Calculated results with some random noise added

approximate HSE06 gives a complex of Cl substituting for O and Ge at a Zr site in monoclinic ZrO2 (space group P21/c) a distance of the +1/-1 level below the conduction band of 1.21 eV.
approximate HSE06 predicts that a nearest-neighbor pair of Ca in place of one Ga atom and substitutional Be on the Ga sublattice in hexagonal GaN (remark: the host may rearrange around Be_Ga–Ca_Ga(+1)) has a CBM-referenced depth of ε(+1/0) of 2.55 eV.
approximate HSE06 predicts that Ti at a site normally held by Si immediately neighbouring the As_Si substitutional defect in 4H-SiC has a +1/0 transition level relative to the CBM (downward) of 0.34 eV.
approximate HSE06 gives the C_O-Si_Hf complex in HfZrO4 (space group Pc) (an ordered alloy) a distance of the +4/+2 level below the conduction band of 2.4 eV.
approximate HSE06 gives the In_Si-S_Si complex in diamond cubic Si a transition level below conduction band (+1/0) of 0.24 eV.
approximate HSE06 predicts that substitutional Ge on the Al site next to the Al vacancy in alpha-Al2O3 (space group R-3c) (remark: Ge_Al–v_Al(+2) can rearrange into a lower defect; the host may rearrange around Ge_Al–v_Al(+2); Ge_Al–v_Al can rearrange into a lower defect) has a distance of the +2/+1 level below the conduction band of 8 eV.
approximate HSE06 predicts that Al on Zn's site next to a vacancy of Zn in zinc-blende ZnS (remark: the host may rearrange around Al_Zn–v_Zn(+1)) has a ε(+1/-1) measured down from the conduction band edge of 3.07 eV.
approximate HSE06 predicts that N substituting for O adjacent to interstitial F in InGaZnO4 (space group P2/m) (an ordered alloy) (remark: N_O–F_i(+1) can rearrange into a lower defect; the host may rearrange around N_O–F_i(+1); N_O–F_i(0) can rearrange into a lower defect; the host may rearrange around N_O–F_i(0); N_O–F_i can rearrange into a lower defect) has a transition level below conduction band (+1/0) of 1.48 eV.
approximate HSE06 predicts that a Si atom occupying a Hf site beside Mg substituting for Hf in monoclinic HfO2 (remark: some electrons of Mg_Hf–Si_Hf(-3) may be the host's own) has a E_C − ε(-2/-3) of 0.53 eV.
approximate HSE06 predicts that the first-neighbour pair formed by a single H interstitial and Y substituting for Ca in fluorite CaF2 (remark: the host may rearrange around Y_Ca–H_i(-1); the host may rearrange around Y_Ca–H_i(-2)) has a CBM-referenced depth of ε(-1/-2) of 0.29 eV.
approximate HSE06 predicts that Be on the Ga sublattice and substitutional Zn on the Ga site side by side in beta-Ga2O3 (space group C2/m) (remark: the host may rearrange around Be_Ga–Zn_Ga(+2); the host may rearrange around Be_Ga–Zn_Ga(+1)) has a charge transition level (+2/+1) below the conduction band minimum of 3.59 eV.
approximate HSE06 gives N on the O sublattice with N occupying one O site as its nearest neighbour in zircon (ZrSiO4) a depth of the +1/0 level below the CBM of 3.56 eV.
approximate HSE06 predicts that the nearest-neighbour configuration of Al occupying one Si site and Al substituting for Si in α-quartz SiO2 has a +1/0 level below the conduction band minimum of 7.19 eV.